Learned estimates of DFT results for real and hypothetical materials.

With ML-r²SCAN, we obtain for paired Ga-on-Ca and Ca-on-Ga antisites in Ca6GaO8 [No. 225] (charge: 0) an antisite pair formation energy (nearby sites) of 1.86 eV.
With ML-r²SCAN, we obtain for paired Ru-on-Ge and Ge-on-Ru antisites in TiRu6Ge6 [No. 38] (charge: 0) an antisite pair formation energy (nearby sites) of 1.55 eV.
Calculations on paired Ba-on-Mn and Mn-on-Ba antisites in Ba3Mn2O8 (barium manganate(V)) [No. 166] (charge: 0) with ML-r2SCAN+U yield an antisite pair formation energy (nearby sites) of 7.44 eV.
With ML-r²SCAN, we obtain for paired Mg-on-Ru and Ru-on-Mg antisites in Mg2RuO4 [No. 61] (charge: 0) an antisite pair formation energy (nearby sites) of 1.22 eV.
With ML-r²SCAN, we obtain for paired Sr-on-Ag and Ag-on-Sr antisites in Li3Sr3Ag [No. 44] (charge: 0) an antisite pair formation energy (nearby sites) of 1.18 eV.
Calculations on paired Mg-on-Sn and Sn-on-Mg antisites in MgSnO3 (magnesium metastannate) [No. 148] (charge: 0) with ML-r²SCAN yield an antisite pair formation energy (nearby sites) of 1.33 eV.
With ML-r²SCAN, we obtain for paired Ir-on-O and O-on-Ir antisites in IrO2 (iridium oxide) [No. 62] (charge: 0) an antisite pair formation energy (nearby sites) of 6.25 eV.
Calculations on paired Bi-on-Ir and Ir-on-Bi antisites in Bi5Ir2O12 [No. 5] (charge: 0) with ML-r²SCAN yield an antisite pair formation energy (nearby sites) of 1.53 eV.
Calculations on S and Rb on each other's sites in RbSb5S8 [Cm] (charge: 0) with ML-r²SCAN yield an antisite pair formation energy (nearby sites) of 2.38 eV.
Calculations on paired F-on-Ag and Ag-on-F antisites in NaAgZnF4 [No. 74] (charge: 0) with ML-r²SCAN yield an antisite pair formation energy (nearby sites) of 1.35 eV.
Calculations on paired Ba-on-Ni and Ni-on-Ba antisites in BaNd2NiO5 [No. 71] (charge: 0) with ML-r²SCAN yield an antisite pair formation energy (nearby sites) of 4.27 eV.
With ML-r²SCAN, we obtain for Cu and Si on each other's sites in SrCuSi [P-62m] (charge: 0) an antisite pair formation energy (nearby sites) of 0.65 eV.